These calculated values have been blurred a little, so none is exact.

For the complex formed by Mo on the In site and an In monovacancy (Mo_{In}–V_{In}) in bixbyite In2O3 (Ia-3), the approximate HSE06 hybrid DFT metastable (2+/1+) thermodynamic transition level below the conduction band edge is 1.58 eV.
The approximate HSE06 hybrid DFT value of the metastable (5+/4+) thermodynamic transition level below the conduction band edge for C on O's site next to La on Hf's site in HfZrO4 (Pc, an ordered alloy) (remark: the host may rearrange around C_O–La_Hf(+5); C_O–La_Hf(+5) may not be converged) is 1.65 eV.
According to approximate HSE06 hybrid DFT, the metastable (3-/4-) thermodynamic transition level below the conduction band edge for the complex formed by O on the N site and antisite Si on the N sublattice (O_{N}–Si_{N}) in β-Si3N4 (remark: some electrons of O_N–Si_N(-4) may be the host's own; O_N–Si_N(-4) may not be converged) equals about 0.0 eV.
Approximate HSE06 hybrid DFT puts the metastable (1+/0) thermodynamic transition level below the conduction band edge for the complex formed by Al on the Si site and Y on the Hf site (Al_{Si}–Y_{Hf}) in zircon-type HfSiO4 (remark: the host may rearrange around Al_Si–Y_Hf(+1)) at 6.5 eV.
The short answer is that the approximate HSE06 hybrid DFT metastable (1+/0) thermodynamic transition level below the conduction band edge for C on the O site (C_{O}) in baddeleyite (ZrO2) is 2.10 eV.
This section concerns C on Si's site next to a vacancy of Si in beta-Si3N4 (P63/m) (remark: C_Si–v_Si(-4) may not be converged; C_Si–v_Si can rearrange into a lower defect), whose metastable (3-/4-) thermodynamic transition level below the conduction band edge in approximate HSE06 hybrid DFT is 2.13 eV.
The approximate HSE06 hybrid DFT prediction for the metastable (0/1-) thermodynamic transition level below the conduction band edge of the complex formed by C on the O site and Ti on the Zr site (C_{O}–Ti_{Zr}) in monoclinic ZrO2 (P21/c) is about 1.7 eV.
We report the approximate HSE06 hybrid DFT metastable (1+/0) thermodynamic transition level below the conduction band edge for interstitial H next to interstitial H in MgO (Fm-3m) as 4.34 eV.
For reference, the approximate HSE06 hybrid DFT metastable (2+/1+) thermodynamic transition level below the conduction band edge for the complex formed by As on the Si site and a F interstitial defect (As_{Si}–F_{i}) in zinc-blende SiGe (ordered arrangement of the alloy atoms) (remark: As_Si–F_i(+2) can rearrange into a lower defect) is 0.40 eV.
